Estimated by a model fitted to DFT

Task: estimate the ML-predicted HSE06 result for a complex of the C_i defect and an interstitial Fe atom at nearest-neighbour separation in monoclinic HfO2 (remark: shallow levels aren't counted).
Answer: location of ε(0/-1) above the valence band edge 3.8 eV

Q: What does estimated HSE06 give for a nearest-neighbor pair of substitutional B on the Ga sublattice and a B_Ga substitution in wurtzite GaN?
A: The binding energy (Fermi level at the valence band's top) is 0.47 eV.

Q: What does ML-estimated HSE06 give for Te on the O sublattice with a single Ga vacancy as its nearest neighbour in monoclinic Ga2O3?
A: The binding energy evaluated at the host's own trapped hole's level is 7.13 eV.

Q: What does estimated HSE06 give for the Li_Si-Fe_i pair in silicon?
A: The neutral complex dissociation energy is 1.85 eV.

Q: What does estimated HSE06 give for substitutional Mg on the Ga sublattice paired with Ta in place of one Ga atom in zinc-blende GaP (remark: shallow levels aren't counted)?
A: The (0/-1) level measured from the valence band maximum is 1.65 eV.

Q: What does estimated HSE06 give for O substituting for N paired with substitutional Zr on the B site at nearest-neighbour distance in hexagonal BN?
A: The neutral-state association energy is 3.56 eV.

Task: estimate the ML-predicted HSE06 result for the B_Ga-Sc_Ga pair in zinc-blende GaSb.
Answer: binding energy (positive if they attract) (Fermi level at the conduction band's bottom) 0.08 eV

Q: What does ML-HSE06 give for substitutional As on the O site as a nearest neighbour of one Fe atom in an interstitial position in hafnon, HfSiO4?
A: The binding energy (positive if they attract) (As_O(+3) + Fe_i(+3) → As_O–Fe_i(+6)) is -1.58 eV.

Q: What does surrogate HSE06 give for K on Si's site next to interstitial K in β-Si3N4 (remark: shallow levels aren't counted)?
A: The (-1/-2) level measured from the valence band maximum is 2.2 eV.

Q: What does ML-predicted HSE06 give for Se substituting for O adjacent to a single Mg atom replacing Al in theta-Al2O3 (C2/m)?
A: The binding energy of the pair in charge state -1 is 0.09 eV.

Q: What does surrogate r2SCAN give for vacancy-mediated In diffusion in ZnO (P63mc) (wurtzite, on Zn's site, paired with a vacancy of Zn, charge -1)?
A: The migration barrier is 1.16 eV.

Task: estimate the ML-estimated HSE06 result for a complex of C-site vanadium and C-site Cl in 4H-SiC.
Answer: pair binding energy for Fermi level at the conduction band minimum (isolated defects minus complex) 0.52 eV

Task: estimate the estimated HSE06 result for hafnium on the zirconium site beside chlorine in place of one oxygen atom in monoclinic ZrO2 (remark: shallow levels aren't counted).
Answer: thermodynamic charge transition level (0/-1) from the valence band 5.03 eV

Task: estimate the ML-estimated HSE06 result for a single B atom replacing Si next to the Be-on-Si substitution in α-quartz SiO2.
Answer: binding energy (positive if they attract) (B_Si(-1) + Be_Si(-2) → B_Si–Be_Si(-3)) -2.03 eV

Q: What does ML-estimated HSE06 give for a complex of Zr occupying one Ti site and the Mg-on-Ti substitution at nearest-neighbour separation in rutile TiO2?
A: The complex binding energy, Mg_Ti(0) + Zr_Ti(0) → Mg_Ti–Zr_Ti(0) is 0.05 eV.

Q: What does ML-HSE06 give for In replacing a La atom beside a Be atom occupying a La site in hexagonal La2O3?
A: The fixed-charge binding energy (q = -3) is 0.25 eV.